NbTi7O16 (Immm) by ML-HSE06 => estimated VBM–CBM gap 0.1 eV
SnF4(110) (I-43m) by ML-r2SCAN => E_vac − E_VBM 10.3 eV
Cu3Au(111) on SiC(11−20) (4H structure) by ML-r2SCAN+rVV10 with HSE06 band edges => n-type Schottky barrier 1.6 eV
a-Al8Se69W23 by ML-r2SCAN+rVV10 (remark: a learned potential made the glass) => tensile modulus 31 GPa
TaB (R-3m), (0001) surface by ML-BEEF-vdW, on RPBE's structures => ΔE_OH* (BEEF-vdW) -1.9 eV
a-As21Sb9Si4S59Se7 by ML-HSE06 (remark: a learned potential made the glass) => estimated band gap (tail states excluded) 2.5 eV
MgBaSiSe4 (P21/m) by ML-r2SCAN => ion-clamped dielectric constant 5.3
MoWBr4 (Cmc21) by ML-HSE06 => estimated VBM–CBM gap 2.9 eV
IrSbTe4 (Pc) by ML-r2SCAN+rVV10 => estimated VBM–CBM gap 0.0 eV
Ir5FeAlHf (Cmcm) by ML-r2SCAN => average linear thermal expansion coefficient at 300 K 7 ×10⁻⁶ K⁻¹
CoGe2(22-43) (P6222) by ML-r2SCAN => electron work function 4.6 eV
Ir (111) deposited on Si3N4 (10−10) (β-silicon nitride structure) by ML-r2SCAN+rVV10 with HSE06 band edges => n-type Schottky barrier 4.0 eV
Si/Hg0.625Zn0.25Mg0.125S on GaAs(110) by ML-HSE06 + SOC (remark: this method failed a lab check) => valence band step from Hg0.625Zn0.25Mg0.125S to Si 0.8 eV
AgTeSe2 (I4mm) by ML-r2SCAN => K_0 53 GPa
amorphous La50Mg31Si19 oxide by ML-r2SCAN (remark: a learned potential made the glass) => estimated band gap (tail states included) 4.1 eV
4H-SiC/amorphous Hf0.6Mg0.4O1.6 interface by ML-r2SCAN with hybrid band edges (remark: a learned potential made the glass; this method failed a lab check) => conduction-band offset ΔE_c (Hf0.6Mg0.4O1.6 minus 4H-SiC) 0.8 eV
Pt (111) deposited on RuSi (110) (caesium chloride type) by ML-r2SCAN+rVV10 (remark: this method failed a lab check) => reversible work per unit area to separate the interface into two free surfaces 4.2 J/m2
ScFe3(BO3)4 (P-6m2) by ML-r2SCAN+U (remark: without LO-TO splitting) => highest Γ-point phonon frequency 1345 cm⁻¹
RuAl3 (I4/mmm), (112) surface by ML-r2SCAN => surface energy γ 1.2 J/m2
CsZnVP6O18 (P1) by ML-r2SCAN+U => conduction-band effective mass 33 m_e
ScYSb6Se12 (R3m) by ML-HSE06 => estimated VBM–CBM gap 1.0 eV
MoTi5N6 (P-3m1) by ML-r2SCAN => formation energy per atom -1.7 eV/atom
a-P20Te80 by ML-r2SCAN with HSE06's shift (remark: a learned potential made the glass; this method failed a lab check) => estimated Tauc bandgap E_g 0.5 eV
cubic ScPtSb (110) on top of cubic Cu3VSe4 (110) by ML-r2SCAN+rVV10 with HSE06 band edges => valence band step from Cu3VSe4 to ScPtSb 1.2 eV
Ga2GeO4(010) (Ama2), from the bulk band edges by ML-r2SCAN => E_vac − E_VBM 7.0 eV
amorphous S47Sr44Mg9 oxide by an ML model of a learned potential => mass density (ρ) 3.8 g/cc
SnPbSe2 (Pmc21) by ML-r2SCAN+rVV10 => hole effective mass m_p* 0.4 m_e
CdAg2GeTe2S2 (C2) by ML-HSE06+D3 => estimated VBM–CBM gap 1.2 eV
crystalline Hf3MoC4 on top of amorphous ZrO2, with 4.5 O/nm² at the interface by ML-r2SCAN (remark: a learned potential made the glass) => unrelaxed W_sep 4.1 J/m2
Fe2NiBe2GeO8(100) (Pmc21) by ML-r2SCAN+U => E_vac − E_VBM 6.2 eV
CuTa(0001) (P6mm) by ML-r2SCAN => electron work function 4.5 eV
Ni3Ga6Nb6SeS12 (C2/m) by ML-PBEsol => estimated VBM–CBM gap 0.0 eV